Calculated results with some random noise added

approximate HSE06 run on α-quartz SiO2 (P3221), S on O's site next to interstitial K (remark: S_O–K_i(+1) is lower with its parts further apart) finished: pairing energy for S(O)^× + K(i)^• ⇌ (S(O)-K(i))^• (isolated defects minus complex) = 0.31 eV
approximate HSE06 run on boron nitride (#216), Mg–vacancy defect pair (Mg(B)–Va(N)) finished: charge-state transition level (+2/+1) referenced to the VBM = 0.85 eV
approximate HSE06 run on wurtzite BeO (P63mc), Li on Be's site next to a vacancy of O finished: charge-state transition level (+1/0) referenced to the VBM = 4.57 eV
approximate HSE06 run on silicon-I, S–Te defect pair (S(Si)–Te(Si)) finished: pairing energy for neutral pair from neutral constituents (isolated defects minus complex) = 1.91 eV
approximate HSE06 run on baddeleyite-type hafnium oxide, Si–H defect pair (Si(Hf)–H(i)) finished: pairing energy for neutral pair from neutral constituents (isolated defects minus complex) = 2.03 eV
approximate HSE06 run on bixbyite indium oxide (#206), N–F defect pair (N(O)–F(i)) (remark: N_O–F_i(0) can rearrange into a lower defect; the host may rearrange around N_O–F_i(0); N_O–F_i can rearrange into a lower defect; F_i can rearrange into a lower defect) finished: pairing energy for neutral pair from neutral constituents (isolated defects minus complex) = 1.32 eV
approximate r²SCAN run on Ga2O3 (C2/m), Be migration by the interstitial mechanism, β-phase, charge +2 finished: migration barrier along [0 1 0] = 0.42 eV
approximate HSE06 run on diamond-cubic germanium (#227), C–P defect pair (C(Ge)–P(Ge)) finished: charge-state transition level (+1/0) referenced to the VBM = 0.61 eV
approximate HSE06 run on zinc telluride (#216), Cl–H defect pair (Cl(Te)–H(i)) finished: pairing energy for Cl(Te)^• + H(i)′ ⇌ (Cl(Te)-H(i))^× (isolated defects minus complex) = 1.51 eV
approximate HSE06 run on tetragonal strontium titanate (#140), Al–Mg defect pair (Al(Ti)–Mg(Ti)) (remark: sensitive to the host's soft mode; the perfect host can distort, which the reference lacks; the host may rearrange around Al_Ti–Mg_Ti(0)) finished: charge-state transition level (0/−1) referenced to the VBM = 1.2 eV
approximate HSE06 run on beta-silicon nitride, P–Ti defect pair (P(Si)–Ti(Si)) finished: charge-state transition level (+1/0) referenced to the VBM = 2.94 eV
approximate HSE06 run on rutile titanium dioxide (#136), diffusion of interstitial Ca, q=+2 (remark: The test that the top is a first-order saddle didn't settle) finished: migration barrier along [0 0 1] = 1.45 eV
approximate r²SCAN run on InGaAs2 (P-4m2), Li migration by the interstitial mechanism, ordered zinc-blende, charge +1 finished: barrier to migration along the (0 0 1) plane = 0.17 eV
approximate r²SCAN run on rock salt titanium nitride (#225), Ti-vacancy-assisted migration of Ti-site Au finished: Em (3D) = 3.85 eV
approximate r²SCAN run on NiSi2 (Fm-3m), Mn migration by the vacancy mechanism, fluorite-type, on Ni's site, paired with a vacancy of Ni (remark: The final single points moved r2SCAN's barrier by +0.35 eV, so it depends on the k-points, or on which electronic state a run finds; In r2SCAN the search met a form with two or more host atoms on other elements' sites, 1.5 eV under the path's top; The r2SCAN search in 96 sites also met a path whose top is at only about 3.0 eV) finished: Em (3D) = 3.91 eV
approximate HSE06 run on wurtzite aluminum nitride, C–H defect pair (C(N)–H(i)) finished: charge-state transition level (0/−2) referenced to the VBM = 4.1 eV
approximate HSE06 run on HZO (#7), C–vacancy defect pair (C(O)–Va(O)), compositionally ordered alloy finished: charge-state transition level (+3/+2) referenced to the VBM = 3.24 eV
approximate HSE06 run on 4H-SiC (P63mc), B on Si's site next to Mg on Si's site (remark: B_Si–Mg_Si can rearrange into a lower defect) finished: pairing energy for Fermi level at the conduction band minimum (isolated defects minus complex) = -0.82 eV
approximate HSE06 run on ZB gallium arsenide, Ga–O defect pair (Ga(As)–O(As)) finished: pairing energy for Ga(As)′ + O(As)^• ⇌ (Ga(As)-O(As))^× (isolated defects minus complex) = 0.18 eV
approximate HSE06 run on 2H-molybdenum disulfide, F–Ti defect pair (F(S)–Ti(Mo)) finished: charge-state transition level (0/−1) referenced to the VBM = -0.01 eV
approximate HSE06 run on wurtzite zinc oxide (#186), F–vacancy defect pair (F(O)–Va(Zn)) finished: pairing energy for Fermi level at the conduction band minimum (isolated defects minus complex) = 1.64 eV
approximate HSE06 run on zinc blende GeSi, C–C defect pair (C(Si)–C(Si)), compositionally ordered alloy (remark: C_Si–C_Si can rearrange into a lower defect; C_Si(0) can rearrange into a lower defect) finished: pairing energy for Fermi level at the valence band maximum (isolated defects minus complex) = 0.02 eV
approximate HSE06 run on alpha-alumina, vacancy–H defect pair (Va(Al)–H(i)) (remark: the host may rearrange around v_Al–H_i(+2); the host may rearrange around v_Al(+1); v_Al can rearrange into a lower defect) finished: pairing energy for Va(Al)^• + H(i)^• ⇌ (Va(Al)-H(i))^•• (isolated defects minus complex) = 1.63 eV
approximate HSE06 run on wurtzite gallium nitride (#186), B–N defect pair (B(Ga)–N(i)) finished: pairing energy for B(Ga)^× + N(i)^•• ⇌ (B(Ga)-N(i))^•• (isolated defects minus complex) = 1.74 eV
approximate HSE06 run on zinc blende ZnSe (#216), Al–N defect pair (Al(Zn)–N(Se)) finished: pairing energy for neutral pair from neutral constituents (isolated defects minus complex) = 3.55 eV
approximate HSE06 run on cuprite (cuprous oxide), N–Na defect pair (N(O)–Na(Cu)) finished: charge-state transition level (0/−1) referenced to the VBM = 0.82 eV
approximate HSE06 run on sinoite (disilicon dinitride oxide), vacancy–H defect pair (Va(Si)–H(i)) (remark: the host may rearrange around v_Si–H_i(+1); the host may rearrange around v_Si–H_i(-1)) finished: charge-state transition level (+1/−1) referenced to the VBM = 1.93 eV
approximate HSE06 run on tetragonal rutile tin dioxide, Ga–Ga defect pair (Ga(Sn)–Ga(Sn)) finished: charge-state transition level (0/−1) under the CBM = 2.43 eV
approximate r²SCAN run on rhombohedral lithium tantalate (#161), diffusion of interstitial F, q=+1 (remark: The r2SCAN search in 80 sites also met a path whose top is at only about 2.2 eV; At the highest saddle the closed shell isn't the lowest electronic state) finished: Em (3D) = 2.51 eV
approximate HSE06 run on monoclinic ZrO2 (P21/c), F on O's site next to F on O's site finished: pairing energy for F(O)^× + F(O)^• ⇌ (F(O)-F(O))^• (isolated defects minus complex) = 0.29 eV
approximate HSE06 run on zinc-blende CdTe (F-43m), P on Te's site next to a vacancy of Cd (remark: the host may rearrange around P_Te–v_Cd(-1); P_Te–v_Cd can rearrange into a lower defect) finished: pairing energy for Fermi level in the middle of the gap (isolated defects minus complex) = -0.05 eV
approximate HSE06 run on MgO (Fm-3m), vacancy of O next to a vacancy of O finished: charge-state transition level (+4/+3) referenced to the VBM = 1.56 eV